Output of a DFT surrogate for real and hypothetical materials (not first-principles results)

We ran ML-r²SCAN+rVV10 on C10H12Se3 in P21 and found that its me* is 3.4 m0.
We ran ML-r²SCAN+rVV10 on La2PdS5 in P21/m and found that its E_f is -1.69 eV per atom.
When a substitutional Cl impurity at the Se site (ClSe) in Se3 Sn1 Ti1 in Pnma is calculated with ML-HSE (remark: further charges may be stable), the ε(−1/0) − Ev is 0.74 eV.
We ran ML-HSE on O8 Rb2 Zr3 in P-1 and found that its electronic part of the relative permittivity (εel) is 3.08.
When amorphous Si88O7C5 at 2.470 g/cm³ is calculated with ML-r²SCAN+rVV10 (remark: a learned potential made the glass), the Young's modulus is 125 GPa.
When Co2 Ni2 Pt2 Sc4 W1 in P1 is calculated with ML-r²SCAN, the bulk modulus is 149 GPa.
We ran ML-r²SCAN on Ca2Pt3InGe4 in P-4m2 and found that its bulk modulus is 105 GPa.
We ran ML-HSE on Ga1 Ge2 Li1 Si5 Te2 in P1 and found that its estimated energy gap is 0.98 eV.